Estimated by a model fitted to DFT

According to surrogate r²SCAN+rVV10, Fm-3m NaI(100)/R-3m SrNiF6(11-20) has a work of separation of 0.7 J/m².
According to surrogate r²SCAN+rVV10, C2/m Ni3Sn4(20-1)/P-3m1 La2O3(01-11) (remark: this method failed a lab check: work of separation) has a work of separation of 1.4 J/m².